Rough figures, taken from calculations and perturbed at random

approximate HSE06 run on monoclinic ZrO2 [P21/c], Ge on Zr's site next to a vacancy of Zr (remark: Ge_Zr–v_Zr(-6) may not be converged; v_Zr can rearrange into a lower defect) finished: binding energy of the complex (energy released on pairing) for Ge_Zr^2- + V_Zr^4- → (Ge_Zr-V_Zr)^6- = -0.29 eV
approximate HSE06 run on α-Al2O3 [R-3c], C on O's site next to interstitial H (remark: C_O–H_i(+5) may not be converged; the host may rearrange around C_O–H_i(+5); C_O(+4) may not be converged) finished: binding energy of the complex (energy released on pairing) for C_O^4+ + H_i^+ → (C_O-H_i)^5+ = -1.11 eV
approximate HSE06 run on w-aluminium nitride, complex of Be substituting for Al and Ti substituting for Al finished: binding energy of the complex (energy released on pairing) for Fermi level at the conduction band minimum = -0.51 eV
approximate HSE06 run on monoclinic HfO2 [P21/c], La on Hf's site next to N on O's site (remark: La_Hf–N_O(0) has rearranged away from the named sites; the host may rearrange around La_Hf–N_O(0)) finished: binding energy of the complex (energy released on pairing) for La_Hf^- + N_O^+ → (La_Hf-N_O)^0 = 0.51 eV